# Machine-learning estimates for materials that may not exist

When Y2IrCaGa4 in Amm2 is calculated with ML-DFT (r2SCAN), the interband contribution to ε_2 at 2 eV is 17.6.
When monoclinic La₄GeCeSe₂ in P2/m is calculated with ML-r²SCAN+rVV10, the interband contribution to ε_2 at 2 eV is 9.4.
We ran ML-DFT (r2SCAN) on Y2Ir2Cu in Immm and found that its interband contribution to ε_2 at 2 eV is 16.0.
When tetragonal Ta₂AlPd in P4/mmm is calculated with ML-DFT (r2SCAN), the interband contribution to ε_2 at 2 eV is 19.0.
We ran ML-DFT (r2SCAN) on orthorhombic HfRhZn₂ in Cmcm and found that its interband contribution to ε_2 at 2 eV is 18.8.
When cubic Li₂PtAs in F4̄3m is calculated with ML-DFT (r2SCAN), the interband contribution to ε_2 at 2 eV is 2.77.
When orthorhombic La₃Ni₉Zn₂ in Immm is calculated with ML-DFT (r2SCAN), the interband contribution to ε_2 at 2 eV is 22.3.
When Mg3Rh2Ga in Fd-3m is calculated with ML-DFT (r2SCAN), the interband contribution to ε_2 at 2 eV is 20.3.
When tetragonal Ti₂NbCu in P4/mmm is calculated with ML-DFT (r2SCAN), the interband contribution to ε_2 at 2 eV is 21.3.
We ran ML-DFT (r2SCAN) on MgRh2GeP in I4mm and found that its interband contribution to ε_2 at 2 eV is 17.0.
We ran ML-DFT (r2SCAN) on orthorhombic La₈Ni₂In₃ in Cmmm and found that its interband contribution to ε_2 at 2 eV is 17.5.
We ran ML-DFT (r2SCAN) on hexagonal Al₃PtMg₃Ge₂ in P6̄2m and found that its interband contribution to ε_2 at 2 eV is 30.7.
When cubic tricopper antimonide in Fm3̄m is calculated with ML-DFT (r2SCAN), the interband contribution to ε_2 at 2 eV is 42.5.
We ran ML-DFT (r2SCAN) on rhombohedral YIn₂Ga in R3m and found that its interband contribution to ε_2 at 2 eV is 28.3.
When orthorhombic Ca₃Si₄ in Cmmm is calculated with ML-DFT (r2SCAN), the interband contribution to ε_2 at 2 eV is 7.1.
We ran ML-DFT (r2SCAN) on monoclinic Sr₃Ni₄Al₇ in C2/m and found that its interband contribution to ε_2 at 2 eV is 15.1.
We ran ML-DFT (r2SCAN) on monoclinic Pd₈AsSn₂ in C2/m and found that its interband contribution to ε_2 at 2 eV is 16.8.
When tetragonal Nb₅In₆GaGe₃Pd₂₁ in I4/mmm is calculated with ML-DFT (r2SCAN), the interband contribution to ε_2 at 2 eV is 25.0.
When hexagonal TiNi₂Zn₃ in P6/mmm is calculated with ML-DFT (r2SCAN), the interband contribution to ε_2 at 2 eV is 18.8.
We ran ML-DFT (r2SCAN) on hexagonal TiPd₂Zn₃ in P6/mmm and found that its interband contribution to ε_2 at 2 eV is 17.1.
We ran ML-DFT (r2SCAN) on orthorhombic Ti₂ZnPt₅ in Pbam and found that its interband contribution to ε_2 at 2 eV is 31.8.
When tetragonal Cu₄Zn₄Ga in I4/mmm is calculated with ML-DFT (r2SCAN), the interband contribution to ε_2 at 2 eV is 16.9.
When triclinic YSc₄Si₄ in P1̄ is calculated with ML-DFT (r2SCAN), the interband contribution to ε_2 at 2 eV is 16.2.
We ran ML-DFT (r2SCAN) on hexagonal ScAgAl in P6̄m2 and found that its interband contribution to ε_2 at 2 eV is 12.8.
When orthorhombic Mg₂W₅Al in Pbam is calculated with ML-DFT (r2SCAN), the interband contribution to ε_2 at 2 eV is 26.3.
We ran ML-DFT (r2SCAN) on Y3Dy2Sn2 in Immm and found that its interband contribution to ε_2 at 2 eV is 16.8.
We ran ML-DFT (r2SCAN) on hexagonal NdSi₃Tc₂ in P6/mmm and found that its interband contribution to ε_2 at 2 eV is 15.6.
We ran ML-DFT (r2SCAN) on tetragonal SrCoZnAl₂ in P4/mmm and found that its interband contribution to ε_2 at 2 eV is 18.0.
When rhombohedral La₈As₃CTe₃ in R3̄m is calculated with ML-r²SCAN+rVV10, the interband contribution to ε_2 at 2 eV is 3.65.
We ran ML-DFT (r2SCAN) on tetragonal Zr₃ScCu₂Si₄Pt₂ in I4̄m2 and found that its interband contribution to ε_2 at 2 eV is 21.1.
We ran ML-DFT (r2SCAN) on hexagonal I₂AgZnSn₂ in P6̄m2 and found that its interband contribution to ε_2 at 2 eV is 13.5.
When cubic NiInBi in F4̄3m is calculated with ML-DFT (r2SCAN), the interband contribution to ε_2 at 2 eV is 27.6.